Neural-network predictions for known or invented materials (not simulated directly).

compound & space group & system & functional & remark & result \\
\hline
2L-CrOI & - & - & ML-r2SCAN+rVV10 & this method failed a lab check & separation energy per unit area 0.265 J m⁻² \\
InAuZr & F$\bar{4}$3m, cubic & In vacancy, at the chemical potential limit most favorable to the defect & ML-r2SCAN with HSE06 band edges & further charges may be stable & formation energy for E$_{F}$ in the middle of the band gap 3.29 eV \\